# Output of a DFT surrogate for possibly hypothetical materials (not simulated directly)

junction between InP0.25As0.75 and In0.25Al0.375Ga0.375As0.1875Sb0.8125, strained to InAs (001) by ML-HSE06 + SOC (remark: this method failed a lab check) => CBM of In0.25Al0.375Ga0.375As0.1875Sb0.8125 relative to InAs0.75P0.25 0.90 eV
GaAs/In0.5625Ga0.4375As on InAs(001) by ML-HSE06 + SOC (remark: this method failed a lab check) => CBM of In0.5625Ga0.4375As relative to GaAs -0.13 eV
junction between GaP0.0625As0.9375 and AlP0.5As0.5, strained to GaP (001) by ML-HSE06 + SOC (remark: this method failed a lab check) => CBM of AlAs0.5P0.5 relative to GaAs0.9375P0.0625 -0.52 eV
Si0.3125Ge0.6875/Si0.875Ge0.125 on Si(110) by ML-HSE06 + SOC (remark: this method failed a lab check) => CBM of Si0.875Ge0.125 relative to Si0.3125Ge0.6875 -0.09 eV
junction between GaSb0.0625As0.9375 and Ge0.4375Si0.5625, strained to Si0.9375Ge0.0625 (110) by ML-HSE06 + SOC (remark: this method failed a lab check) => CBM of Si0.5625Ge0.4375 relative to GaAs0.9375Sb0.0625 -0.13 eV
junction between Ga0.75In0.25N and In0.25Al0.625Ga0.125N, strained to AlN (0001) by ML-HSE06 + SOC (remark: this method failed a lab check) => CBM of In0.25Al0.625Ga0.125N relative to In0.25Ga0.75N 0.62 eV
junction between Ge0.71875Si0.28125 and Ge0.6875Si0.3125, strained to Si (001) by ML-HSE06 + SOC (remark: this method failed a lab check) => CBM of Si0.3125Ge0.6875 relative to Si0.28125Ge0.71875 -0.01 eV
junction between cadmium selenide and aluminum antimonide, strained to GaSb (001) by ML-HSE06 + SOC (remark: this method failed a lab check) => CBM of AlSb relative to CdSe 1.29 eV
junction between Cd0.625Zn0.375Se and InP0.125As0.875, strained to Zn0.625Cd0.375Se (001) by ML-HSE06 + SOC (remark: this method failed a lab check) => CBM of InAs0.875P0.125 relative to Zn0.375Cd0.625Se -0.27 eV
junction between Al0.625In0.375P and GaSb0.125As0.875, strained to In0.125Ga0.875As (001) by ML-HSE06 + SOC (remark: this method failed a lab check) => CBM of GaAs0.875Sb0.125 relative to In0.375Al0.625P -0.12 eV
junction between AlSb0.0625As0.9375 and Ga0.75In0.25P, strained to GaAs (110) by ML-HSE06 + SOC (remark: this method failed a lab check) => CBM of In0.25Ga0.75P relative to AlAs0.9375Sb0.0625 0.15 eV
junction between indium phosphide and Al0.1875Ga0.8125As0.5625Sb0.4375, strained to InP (001) by ML-HSE06 + SOC (remark: this method failed a lab check) => CBM of Al0.1875Ga0.8125As0.5625Sb0.4375 relative to InP 0.28 eV
junction between In0.5Ga0.5As0.5625P0.4375 and Al0.75In0.25P, strained to InP (001) by ML-HSE06 + SOC (remark: this method failed a lab check) => CBM of In0.25Al0.75P relative to In0.5Ga0.5As0.5625P0.4375 0.25 eV
Ge0.875Sn0.125/ZnS0.5625Te0.4375 on Si0.25Ge0.75(001) by ML-HSE06 + SOC (remark: this method failed a lab check) => CBM of ZnS0.5625Te0.4375 relative to Ge0.875Sn0.125 0.43 eV
junction between Hg0.1875Cd0.8125S0.875Se0.125 and In0.6875Al0.125Ga0.1875As0.3125P0.6875, strained to ZnSe0.5625Te0.4375 (001) by ML-HSE06 + SOC (remark: this method failed a lab check) => CBM of In0.6875Al0.125Ga0.1875As0.3125P0.6875 relative to Hg0.1875Cd0.8125S0.875Se0.125 0.56 eV
junction between In0.5Ga0.5As0.0625Sb0.9375 and Ga0.875Al0.125Sb, strained to GaSb (001) by ML-HSE06 + SOC (remark: this method failed a lab check) => CBM of Al0.125Ga0.875Sb relative to In0.5Ga0.5As0.0625Sb0.9375 0.26 eV
junction between AlP0.3125As0.6875 and AlSb0.4375As0.5625, strained to In0.5Al0.5As (001) by ML-HSE06 + SOC (remark: this method failed a lab check) => CBM of AlAs0.5625Sb0.4375 relative to AlAs0.6875P0.3125 0.42 eV
In0.625Al0.375As/In0.8125Al0.1875As on In0.4375Ga0.5625As(001) by ML-HSE06 + SOC (remark: this method failed a lab check) => CBM of In0.8125Al0.1875As relative to In0.625Al0.375As -0.26 eV
junction between GaP0.0625As0.9375 and In0.0625Al0.125Ga0.8125P0.875Sb0.125, strained to GaP (001) by ML-HSE06 + SOC (remark: this method failed a lab check) => CBM of In0.0625Al0.125Ga0.8125P0.875Sb0.125 relative to GaAs0.9375P0.0625 -0.11 eV
junction between InP0.375As0.625 and In0.1875Al0.3125Ga0.5As, strained to InP (001) by ML-HSE06 + SOC (remark: this method failed a lab check) => CBM of In0.1875Al0.3125Ga0.5As relative to InAs0.625P0.375 0.43 eV
In0.9375Ga0.0625As/In0.25Al0.75As0.625Sb0.375 on GaSb(001) by ML-HSE06 + SOC (remark: this method failed a lab check) => CBM of In0.25Al0.75As0.625Sb0.375 relative to In0.9375Ga0.0625As 1.09 eV
junction between InP0.6875As0.3125 and In0.875Al0.125As0.6875P0.3125, strained to InAs0.3125P0.6875 (001) by ML-HSE06 + SOC (remark: this method failed a lab check) => CBM of In0.875Al0.125As0.6875P0.3125 relative to InAs0.3125P0.6875 -0.01 eV
junction between In0.875Al0.125N and In0.125Al0.5625Ga0.3125N, strained to In0.1875Al0.8125N (10−10) by ML-HSE06 + SOC (remark: this method failed a lab check) => CBM of In0.125Al0.5625Ga0.3125N relative to Al0.125In0.875N 1.31 eV
InAs0.5P0.5/Al0.1875Ga0.8125As0.75P0.25 on In0.125Ga0.875P(110) by ML-HSE06 + SOC (remark: this method failed a lab check) => CBM of Al0.1875Ga0.8125As0.75P0.25 relative to InAs0.5P0.5 0.78 eV